# Approximate values from a learned model for known or invented materials

single-layer phosphorene in contact with HfN(100) by ML-r2SCAN+rVV10 with HSE06 band edges (remark: this method failed a lab check) -> φ$_{Bn}$ 0.20 eV
single-layer SnS$_{2}$ in contact with Cd(0001) by ML-r2SCAN+rVV10 with HSE06 band edges (remark: this method failed a lab check) -> φ$_{Bn}$ 0.12 eV
monolayer HfS2 on Ga(010) by ML-r2SCAN+rVV10 with HSE06 band edges (remark: this method failed a lab check) -> φ$_{Bn}$ 0.30 eV
monolayer WSSe (Se side down) on RhTe2 by ML-r2SCAN+rVV10 with HSE06 band edges (remark: this method failed a lab check) -> φ$_{Bn}$ 1.48 eV